Estimates from a network trained on simulations for real and hypothetical materials (not first-principles results).

Formula	Theory	Remark	Work of adhesion (at most twice the metal's surface energy) [J/m²]
film of Ag(111) on CaTiO3(100) (orthorhombic perovskite type)	ML-r2SCAN+rVV10	this method failed a lab check	0.7
film of Ni(001) on Mo2C(111) (ζ-Fe2N type)	ML-r2SCAN+rVV10	this method failed a lab check	4.0
Ru(0001) on ReB2(11−20) (rhenium diboride structure)	ML-r2SCAN+rVV10	this method failed a lab check	6
film of Pd(111) on TiO2(101) (anatase structure)	ML-r2SCAN+rVV10	this method failed a lab check	0.9
film of Na(110) on Hf-ended SrHfO3(010) (orthorhombic perovskite type)	ML-r2SCAN+rVV10	this method failed a lab check	0.5
film of Zn(0001) on HfSi(210) (FeB type)	ML-r2SCAN+rVV10	this method failed a lab check	1.1
film of In(101) on Al2O3(01−12) (corundum structure)	ML-r2SCAN+rVV10	this method failed a lab check	0.7
film of Sn(100) on Ti-ended Ti2SC(0001) (211 MAX type)	ML-r2SCAN+rVV10	this method failed a lab check	1.2
film of Ir(111) on Ti-ended Ti2AlC(0001) (211 MAX type)	ML-r2SCAN+rVV10	this method failed a lab check	6
Cu3Au(111) on BeAl2O4(101) (olivine structure)	ML-r2SCAN+rVV10	this method failed a lab check	1.0
film of TiN(001) on OsB2(210) (ruthenium diboride type)	ML-r2SCAN+rVV10	this method failed a lab check	2.1
film of Au(111) on VN(110) (rock salt type)	ML-r2SCAN+rVV10	this method failed a lab check	2.1
CuAu(101) on ZrO2(001) (tetragonal zirconia structure)	ML-r2SCAN+rVV10	this method failed a lab check	0.8
film of NiAl(110) on TaN(110) (rock salt structure)	ML-r2SCAN+rVV10	this method failed a lab check	3.4
Sc(0001) on ReO3(110) (rhenium trioxide structure)	ML-r2SCAN+rVV10	this method failed a lab check	2.8
Pt(111) on TaN(10−11) (ε-TaN structure)	ML-r2SCAN+rVV10	this method failed a lab check	4.1
NiAl(110) on Pt-ended PtCoO2(0001) (delafossite structure)	ML-r2SCAN+rVV10	this method failed a lab check	3.9
film of Cu(111) on B-ended ZrB2(0001) (aluminium diboride type)	ML-r2SCAN+rVV10	this method failed a lab check	3.8
film of Cu3Au(111) on Mo-ended Mo3Si(001) (A15 type)	ML-r2SCAN+rVV10	this method failed a lab check	3.2
V(110) on GaN(11−20) (wurtzite structure)	ML-r2SCAN+rVV10	this method failed a lab check	3.5
film of Os(0001) on YAlO3(010) (orthorhombic perovskite type)	ML-r2SCAN+rVV10	this method failed a lab check	2.0
film of Pd(111) on TiO2(100) (rutile structure)	ML-r2SCAN+rVV10	this method failed a lab check	0.8
film of Os(0001) on Li3PO4(010) (lithiophosphate type)	ML-r2SCAN+rVV10	this method failed a lab check	0.7
film of Ta(110) on NiSi2(110) (fluorite type)	ML-r2SCAN+rVV10	this method failed a lab check	4.2